However they are worded, all statements below give machine-learned estimates of the named method's results, not calculations or measurements. Some random noise has been added.

Estimated r2SCAN meta-GGA puts the relaxed separation work for Pd(001) on ζ-Fe2N-structured W2C(111) with chlorine at a dose of 3.1e14 cm^-2 trapped beneath the film (remark: not checked against measurements) at 1.51 J/m².
What does estimated HSE06 hybrid DFT give for the binding energy (positive if they attract) (between neutral defects) of a pair made of a vacancy on the O sublattice and Mn on the Cu site (VO–MnCu) in cuprous oxide (Pn-3m)? 0.2 eV.
Result for an interface holding fluorine impurities at 1.2e15 cm⁻² between Rh(111) and Ta-ended TaN(0001) (tungsten carbide type) (remark: this method has passed no lab check, and failed one on pairs that react), estimated r2SCAN+rVV10 level, work of separation (relaxed, with the impurity staying on whichever surface gives the lower energy): 0.6 J/m².
The table lists the estimated HSE06 hybrid DFT pair binding energy (neutral defects, positive = bound) for interstitial Nb next to interstitial Ta in monoclinic HfO2 (P21/c) as 0.29 eV.
The estimated r2SCAN meta-GGA prediction for the interfacial segregation energy of an interface between FeGe and Ge(110) containing bismuth on the Ge sublattice (remark: an idealized interface) is -1.3 eV.
Modelling Ag(001) bonded to Si-ended A15-structured V3Si(111) with carbon at a coverage of 1 ML in between (remark: this method has passed no lab check, and failed one on pairs that react) with estimated r2SCAN+rVV10, one finds that the relaxed separation energy per unit area is 1.67 J/m².
